Estimates, from a fitted model

Columns: ML-estimated forbidden gap [eV]; ML-estimated T_m [K]; ML-estimated highest phonon frequency [cm^-1]
Mn0.99Na0.01O, 3.87 2042 298
Na₂B₄N₀.₇O₆.₃, 4.88 1015 1651
CuHgAsSe₃, 1.02 779 256
In₄Cu₂Se₇, 1.08 1188 215
LaSm₀.₅Fe₂Bi₀.₅O₆, 1.97 1693 674
Gd₀.₃Tb₀.₇OF (R3̄m, no. 166), 6.22 2217 563
Ge0.69TePb0.31, 0.51 813 146
Cd0.25Ni0.75O, 2.25 1750 531